Rough figures, taken from calculations and perturbed at random

| compound | system | method | remark | transition level above valence band (+3/+1) [eV] |
|---|---|---|---|---|
| ferroelectric orthorhombic HfO₂ | oxygen vacancy next to substitutional nitrogen on the oxygen site (VO–NO) | approximate HSE | a level of N_O–v_O may be missing | 1.9 |